Q: What does ML-HSE06 give for a (100)-oriented Li8P2Se surface (space group Immm) (from the bulk band edges)?
A: The VBM depth below vacuum is 3.75 eV.